Estimated by a model fitted to DFT

Au (110) [Fm$\bar{3}$m] on Sc$_4$C$_3$ (100) [I$\bar{4}$3d] was studied in ML-estimated r2SCAN+rVV10 (remark: this method failed a lab check: work of separation), where its work of separation equals 2.98 J/m².